According to ML-r²SCAN+rVV10 with HSE06 band edges, monolayer MoSSe (Se side down) on NiTe2 (remark: this method failed a lab check) has an n-type SBH of 1.0 eV.